Estimates for ideal, clean interfaces

surrogate r2SCAN+rVV10 predicts that body-centered cubic Nb (110)/body-centered cubic K (100) has an interfacial work of separation of 0.78 J m⁻².
surrogate r2SCAN+rVV10 predicts that tetragonal FePt (001)/hexagonal PtSn (10-11) has an interfacial work of separation of 3.24 J m⁻².
surrogate r2SCAN+rVV10 gives F-43m TiNiSn(110) on F-43m GaSb(100) an interfacial work of separation of 1.95 J m⁻².
surrogate r2SCAN+rVV10 predicts that P6/mmm FeSn(20-21) on I-42m Ag2ZnSnS4(103) (remark: this method failed a lab check: work of separation) has an interfacial work of separation of 1.55 J m⁻².
surrogate r2SCAN+rVV10 gives rock-salt NiO (100)/tetragonal TeO2 (110) an interfacial work of separation of 0.83 J m⁻².
surrogate r2SCAN+rVV10 predicts that cubic LiZn (100)/monoclinic ZrS3 (001) (remark: this method failed a lab check: work of separation) has an interfacial work of separation of 1.13 J m⁻².
surrogate r2SCAN+rVV10 gives Im-3m Nb(110) on R-3m NaRhO2(0001) (remark: this method failed a lab check: work of separation) an interfacial work of separation of 0.71 J m⁻².
surrogate r2SCAN+rVV10 predicts that P21/m TiS3(001) on Pnma LaYO3(001) has an interfacial work of separation of 0.62 J m⁻².
surrogate r2SCAN+rVV10 predicts that cubic Co2MnSi (111)/α-Tl (10-11) has an interfacial work of separation of 2.27 J m⁻².
surrogate r2SCAN+rVV10 gives Fd-3m ZrMo2(110) on I4/mcm W2B(101) an interfacial work of separation of 6.36 J m⁻².
surrogate r2SCAN+rVV10 gives orthorhombic Pd7Se4 (100)/tetragonal ZrS (001) an interfacial work of separation of 1.31 J m⁻².
surrogate r2SCAN+rVV10 gives full-Heusler Co2MnSn (100)/tetragonal CoPt (001) an interfacial work of separation of 4.55 J m⁻².